cubic TcVF₆ (space group Fm3̄m), (1 1 0) surface plane, from the bulk band edges; ML-DFT-HSE06; ionisation energy: 6.78 eV